ML-r²SCAN+rVV10 with HSE06 band edges predicts that SrTa₄O₁₁(101̄2) contacted by Lu(0001) (remark: this method failed a lab check) has a hole Schottky barrier of 4.32 eV. ML-r²SCAN+rVV10 predicts that TlYIn₂Cl₆ (space group R3) has an electron effective mass along the c axis of 0.88 m0. ML-r2SCAN meta-GGA gives Ba₈Cd₂Si (space group Cm) an rms Fermi velocity ⟨v_F²⟩^(1/2) of 1.77 ×10⁵ m/s. ML-r2SCAN meta-GGA predicts that C₁₃H₈Br₂O (space group Ccc2) (at 300 K) has a 50% thermal conductivity accumulation frequency of 36.0 1/cm. ML-HSE06 hybrid DFT gives EuCa₂Bi₂ (space group P3̄m1) a refractive index n of 2.84. ML-r²SCAN+rVV10 predicts that Al₂SnTe (space group I4̄2d) has a phonon contribution to the Helmholtz free energy (T = 50 K) of 33.4 meV atom⁻¹. ML-r2SCAN meta-GGA predicts that the (011) surface of ZnCu₄S₃ (space group Cmcm) (from the bulk band edges) has an electron affinity of 4.58 eV. ML-r²SCAN+rVV10 shifted to the HSE06 gap predicts that KLiBeTe2 (space group I-4m2) has a refractive index nc at 589 nm of 2.46. ML-r2SCAN meta-GGA predicts that AgGaGeS₄ (space group I4̄2m) has an in-plane electron effective mass m*ab of 0.32 m0. ML-r²SCAN+rVV10 gives Cs₃AsSe₄ (space group Pnma) an E(VB) − E(VB−1) of 0.000 eV. ML-r²SCAN+rVV10 predicts that Cu₂ZrScTe₄ (space group P1) has a phonon contribution to the Helmholtz free energy (T = 50 K) of 22.8 meV atom⁻¹. ML-r²SCAN+rVV10 gives a-Zn₂₀.₉In₁₉.₁Zr₃.₅O₅₆.₅ (remark: a learned potential made the glass) an average cation coordination number of 4.97. ML-r2SCAN meta-GGA gives Sr₃In₅Sn₄PdRh₄ (space group I4̄m2) a hyperbolic bandwidth of 0.000 eV. ML-r2SCAN meta-GGA predicts that YMn₂Al₅ (space group I4/mmm) has an ε″(633 nm) of 25.3. ML-r2SCAN meta-GGA gives GdPt₂Si₂ (space group P4/nmm) a lowest bare plasma energy over all polarisations of 3.29 eV. ML-r²SCAN+rVV10 predicts that EuSr₂Bi₂ (space group P3̄m1) (at 300 K) has a κ_lat of 1.62 W m⁻¹ K⁻¹. ML-r²SCAN+rVV10 predicts that In2BeBi2 (space group Cmc21) has an E of 28.9 GPa. ML-r²SCAN shifted to the HSE06 gap predicts that SnGe₇N₁₀ (space group Pc) has a predicted absorption edge offset above Eg of 0.408 eV. ML-r2SCAN meta-GGA gives ZrNiRh₂ (space group P4/mmm) a degree of transport spin polarisation of -11 %. ML-r2SCAN meta-GGA predicts that Mg₆Be₃In₃B₆Ir₁₆ (space group R3̄m) has an imaginary dielectric function ε2 (interband only) at 3 eV of 13.1. ML-r²SCAN+rVV10 predicts that Cd₃Ga₂Se₆ (space group R3) (at 300 K) has a median mean free path of heat-carrying phonons of 92 nm. ML-r2SCAN meta-GGA gives La₂Ni₃GaSn₄ (space group P4̄m2) a C12 of 56 GPa. ML-r²SCAN+rVV10 gives AgCoMg4 (space group P2/m) a Debye characteristic temperature of 374 K. ML-r2SCAN meta-GGA gives Na3CuTe2 (space group Ibam) a phonon contribution to the Helmholtz free energy (T = 200 K) of -13.0 meV atom⁻¹.